Surrogate-model predictions

{"formula": "fluorite-type NiSi2", "sg": "Fm-3m, cubic", "case": "vacancy-assisted diffusion of substitutional Hf on Ni sites", "xc": "ML-DFT (r2SCAN)", "migration barrier [eV]": 2.91}